# Learned estimates of DFT results

ML-r²SCAN+rVV10 with HSE06 band edges run on Fm-3m TiN(100)/Fm-3m LiCl(100) (remark: this method failed a lab check) finished: electron barrier = 2.9 eV
ML-r²SCAN+rVV10 with HSE06 band edges run on P-62m Pd2Si(10-10)/P-3m1 HfS2(0001) (remark: this method failed a lab check) finished: electron barrier = 0.2 eV
ML-r²SCAN+rVV10 with HSE06 band edges run on P4/mmm MnAl(201)/Pn-3m Ag2O(110) (remark: this method failed a lab check) finished: electron barrier = 0.0 eV
ML-r²SCAN+rVV10 with HSE06 band edges run on Fm-3m Al(100)/R3c BaB2O4(11-20) (remark: this method failed a lab check) finished: electron barrier = 1.9 eV
ML-r²SCAN+rVV10 with HSE06 band edges run on Pm-3m HoHg(110)/Pmc21 InGaN2(010) [wurtzite (10-10)] (remark: this method failed a lab check; 4f levels left out) finished: electron barrier = 0.0 eV
ML-r²SCAN+rVV10 with HSE06 band edges run on P213 PdGa(100) on Fm-3m BaS(100) (remark: this method failed a lab check) finished: electron barrier = 0.9 eV
ML-r²SCAN+rVV10 with HSE06 band edges run on P63/mmc Cd(10-10)/Fm-3m RbI(100) (remark: this method failed a lab check) finished: electron barrier = 2.0 eV
ML-r²SCAN+rVV10 with HSE06 band edges run on Pnma FeB(110)/P4/nmm BaHfN2(001), fit 2 (remark: this method failed a lab check) finished: electron barrier = 1.5 eV
ML-r²SCAN+rVV10 with HSE06 band edges run on P-3m1 Co2AlSi2(11-20)/F-43m BeTe(110) (remark: this method failed a lab check) finished: electron barrier = 1.3 eV
ML-r²SCAN+rVV10 with HSE06 band edges run on P6/mmm NbB2(0001)/Pm-3m SrZrO3(100) (remark: this method failed a lab check) finished: electron barrier = 1.2 eV
ML-r²SCAN+rVV10 with HSE06 band edges run on I4/mcm Fe2B(101)/Pa-3 RuTe2(100) (remark: this method failed a lab check) finished: electron barrier = -0.4 eV
ML-r²SCAN+rVV10 with HSE06 band edges run on Pnma PdGe(101)/Fm-3m SnTe(100) (remark: this method failed a lab check) finished: electron barrier = 0.4 eV
ML-r²SCAN+rVV10 with HSE06 band edges run on P-3m1 Co2AlSi2(11-20) on P4/nbm BaAl2Te4(100) (remark: this method failed a lab check) finished: electron barrier = 0.5 eV
ML-r²SCAN+rVV10 with HSE06 band edges run on Fm-3m Pt(111) on P42/mnm GeO2(100) (remark: this method failed a lab check) finished: electron barrier = 0.3 eV
ML-r²SCAN+rVV10 with HSE06 band edges run on I4/mmm In(101) on Pnma ThS2(001) (remark: this method failed a lab check) finished: electron barrier = 0.2 eV
ML-r²SCAN+rVV10 with HSE06 band edges run on Fd-3m ScNi2(111)/P63mc AlN(10-10) (remark: this method failed a lab check) finished: electron barrier = 2.7 eV
ML-r²SCAN+rVV10 with HSE06 band edges run on P63/mcm Zr5Ge3(0001)/Cmcm NaAlF4(010) (remark: this method failed a lab check) finished: electron barrier = 1.2 eV
ML-r²SCAN+rVV10 with HSE06 band edges run on P63/mmc Sr(0001) on Fm-3m CaF2(111) (remark: this method failed a lab check) finished: electron barrier = 1.4 eV
ML-r²SCAN+rVV10 with HSE06 band edges run on Fd-3m SrPd2(100)/P-421m BaTe3(001) (remark: this method failed a lab check) finished: electron barrier = 0.4 eV
ML-r²SCAN+rVV10 with HSE06 band edges run on Pm-3m AuZn(110) on R-3 Te4O9(0001) (remark: this method failed a lab check) finished: electron barrier = 0.4 eV
ML-r²SCAN+rVV10 with HSE06 band edges run on Pnma Ni2Si(001) on Pbam PbZrO3(001) (remark: this method failed a lab check) finished: electron barrier = 0.8 eV
ML-r²SCAN+rVV10 with HSE06 band edges run on Fd-3m YRh2(110) on Fd-3m ZnRh2O4(111) (remark: this method failed a lab check) finished: electron barrier = 0.8 eV
ML-r²SCAN+rVV10 with HSE06 band edges run on Pm-3m ScPt(110)/F-43m TiCoSb(100) (remark: this method failed a lab check) finished: electron barrier = 0.5 eV
ML-r²SCAN+rVV10 with HSE06 band edges run on I41md TaP(101)/Fm-3m MgO(100) (remark: this method failed a lab check) finished: electron barrier = 3.4 eV